amorphous Hf0.67P0.15Ge0.12Zr0.06O2.075 by ML-r²SCAN+rVV10 (remark: a learned potential made the glass) -> formation energy E_f -3.29 eV per atom
amorphous Si68B32 oxynitride with 20% N by ML-r²SCAN+rVV10 (remark: a learned potential made the glass) -> formation energy E_f -2.40 eV per atom
amorphous Zr0.1Si0.69Te0.21 by ML-r²SCAN+rVV10 (remark: a learned potential made the glass) -> formation energy E_f 0.02 eV per atom
amorphous HfYSiOxNy (Hf:Y:Si = 46:32:22, O:N = 76:24) by ML-r²SCAN+rVV10 (remark: a learned potential made the glass) -> formation energy E_f -3.11 eV per atom
amorphous La0.54Ti0.17Ca0.15Hf0.14O1.58 by ML-r²SCAN+rVV10 (remark: a learned potential made the glass) -> formation energy E_f -3.63 eV per atom
amorphous Fe0.83Si0.04B0.03P0.1 by ML-r2SCAN (remark: a learned potential made the glass) -> formation energy E_f -0.04 eV per atom
amorphous Hf0.72Ge0.23Mg0.05O1.95 by ML-r²SCAN+rVV10 (remark: a learned potential made the glass) -> formation energy E_f -3.23 eV per atom
amorphous Si0.64Zr0.15Ge0.12B0.09O1.955 by ML-r²SCAN+rVV10 (remark: a learned potential made the glass) -> formation energy E_f -2.86 eV per atom
amorphous Zr0.59Ti0.41O2 by ML-r²SCAN+rVV10 (remark: a learned potential made the glass) -> formation energy E_f -3.52 eV per atom
amorphous Sc66Mo30P4 oxynitride with 31% N by ML-r²SCAN+rVV10 (remark: a learned potential made the glass) -> formation energy E_f -2.73 eV per atom
amorphous Cu74Co26 by ML-r2SCAN (remark: a learned potential made the glass) -> formation energy E_f 0.17 eV per atom
amorphous Fe0.63Si0.25P0.12 by ML-r2SCAN (remark: a learned potential made the glass) -> formation energy E_f -0.13 eV per atom